Values estimated by a neural network for materials that may not exist (not calculations).

Pd₂Si/InAlAs₂(110)
functional: ML-r²SCAN
interface energy: 0.86 J/m²

ZrRu (Pm-3m), (210) surface
functional: ML-r²SCAN+rVV10
work function: 3.75 eV

monoclinic As₄In₆Mg₄O₂₃ (#5)
functional: ML-r²SCAN
shear modulus: 69 GPa

Zr₅Si₃/α-Ga₂O₃(0001)
functional: ML-r²SCAN
interface energy: -3.47 J/m²